Estimates from a network trained on simulations for real and hypothetical materials:

ML-DFT (r2SCAN) gives Mg3CuPt3Si2 [P-62m, hexagonal] a 700–1350 nm absorption cross section per volume of a sphere in water in the small-particle limit of 4.4 μm²/μm³.
ML-DFT (r2SCAN) gives Ca2Co4CuSn3 [P63/mcm, hexagonal] a 700–1350 nm absorption cross section per volume of a sphere in water in the small-particle limit of 6.0 μm²/μm³.
ML-DFT (r2SCAN) gives Ca2AgSn5 [Cmmm, orthorhombic] a 700–1350 nm absorption cross section per volume of a sphere in water in the small-particle limit of 2.5 μm²/μm³.
ML-DFT (r2SCAN) predicts that MgRhIrZn [Cmm2, orthorhombic] has a 700–1350 nm absorption cross section per volume of a sphere in water in the small-particle limit of 5.5 μm²/μm³.
ML-DFT (r2SCAN) predicts that YbNiGa2 [Cmcm, orthorhombic] has a 700–1350 nm absorption cross section per volume of a sphere in water in the small-particle limit of 5.9 μm²/μm³.
ML-DFT (r2SCAN) gives ScV4C4 [I4/m, tetragonal] a 700–1350 nm absorption cross section per volume of a sphere in water in the small-particle limit of 5.0 μm²/μm³.
ML-DFT (r2SCAN) gives Mg2Zr6N9 [C2/m] a 700–1350 nm absorption cross section per volume of a sphere in water in the small-particle limit of 10 μm²/μm³.
ML-DFT (r2SCAN) predicts that Ca6CoZn5 [Cmmm] has a 700–1350 nm absorption cross section per volume of a sphere in water in the small-particle limit of 6.6 μm²/μm³.
ML-DFT (r2SCAN) gives Hf2Pd3Ag [P4mm, tetragonal] a 700–1350 nm absorption cross section per volume of a sphere in water in the small-particle limit of 9 μm²/μm³.
ML-DFT (r2SCAN) predicts that V6CoNi [Pm-3, cubic] has a 700–1350 nm absorption cross section per volume of a sphere in water in the small-particle limit of 2.3 μm²/μm³.
ML-DFT (r2SCAN) predicts that Cu8Zn [I4/mmm, tetragonal] has a 700–1350 nm absorption cross section per volume of a sphere in water in the small-particle limit of 0.81 μm²/μm³.
ML-DFT (r2SCAN) gives Ni9Au2O13 [R-3, rhombohedral] a 700–1350 nm absorption cross section per volume of a sphere in water in the small-particle limit of 8.3 μm²/μm³.
ML-DFT (r2SCAN) gives WCo2In [I4/mmm, tetragonal] a 700–1350 nm absorption cross section per volume of a sphere in water in the small-particle limit of 3.8 μm²/μm³.
ML-DFT (r2SCAN) predicts that Cr6IrRhCN [Pm-3m, cubic] has a 700–1350 nm absorption cross section per volume of a sphere in water in the small-particle limit of 3.8 μm²/μm³.
ML-DFT (r2SCAN) predicts that LaMg2Zn [Pnma, orthorhombic] has a 700–1350 nm absorption cross section per volume of a sphere in water in the small-particle limit of 4.2 μm²/μm³.
ML-DFT (r2SCAN) gives PtIr5Sn4 [P4/mmm] a 700–1350 nm absorption cross section per volume of a sphere in water in the small-particle limit of 5.2 μm²/μm³.